These calculated values have been blurred a little, so none is exact

approximate HSE06 predicts that the nearest-neighbour pair of N on the O sublattice and C at a site normally held by Si in α-quartz SiO2 (P3221) (remark: C_Si–N_O(+2) has rearranged away from the named sites) has a pair binding energy at total charge +2 of 1.7 eV.